Estimates for ideal, clean interfaces

* Ag3PS4 (010) on top of HfS2 (0001): ML-r²SCAN+rVV10 ideal work of separation (W_sep) 0.29 J/m^2
* Ti (0001) on top of hexagonal CdSe (0001)A: ML-r²SCAN+rVV10 (remark: this method failed a lab check: work of separation) ideal work of separation (W_sep) 2.33 J/m^2
* C2/m Hf2Te(001) on Pm-3m PdCu3(100): ML-r²SCAN+rVV10 ideal work of separation (W_sep) 2.19 J/m^2
* Pm-3m LaZn(111) on P6/mmm La10Si8O3(10-10): ML-r²SCAN+rVV10 ideal work of separation (W_sep) 1.91 J/m^2
* NiGe (001) on top of FeSn (20-21): ML-r²SCAN+rVV10 ideal work of separation (W_sep) 2.07 J/m^2
* IrSi (101) on top of Cu2SnTe3 (010): ML-r²SCAN+rVV10 ideal work of separation (W_sep) 1.2 J/m^2
* TmTl (100) on top of PtGe2 (010): ML-r²SCAN+rVV10 ideal work of separation (W_sep) 3.04 J/m^2
* CrSb (0001) on top of CaAgAs (10-10): ML-r²SCAN+rVV10 (remark: this method failed a lab check: work of separation) ideal work of separation (W_sep) 1.57 J/m^2
* FeCo (110) on top of KTaO3 (110): ML-r²SCAN+rVV10 (remark: this method failed a lab check: work of separation) ideal work of separation (W_sep) 1.41 J/m^2
* Ta2Si (101) on top of Yb (111): ML-r²SCAN+rVV10 ideal work of separation (W_sep) 2.31 J/m^2
* Im-3m W(110) on P-6m2 LiPd(10-10): ML-r²SCAN+rVV10 ideal work of separation (W_sep) 4 J/m^2
* Tl (10-10) on top of MgPdF6 (01-12): ML-r²SCAN+rVV10 (remark: this method failed a lab check: work of separation) ideal work of separation (W_sep) 2.71 J/m^2
* BaAg2 (011) on top of NaScO2 (0001): ML-r²SCAN+rVV10 (remark: this method failed a lab check: work of separation) ideal work of separation (W_sep) 1.01 J/m^2
* Sr3SiO (100) on top of GaF3 (10-14): ML-r²SCAN+rVV10 ideal work of separation (W_sep) 1.75 J/m^2
* P-31c Ti3O(0001) on Pm-3m YAg(111): ML-r²SCAN+rVV10 ideal work of separation (W_sep) 3.13 J/m^2
* AlF3 (0001) on top of Ag2BaGeS4 (110): ML-r²SCAN+rVV10 ideal work of separation (W_sep) 0.82 J/m^2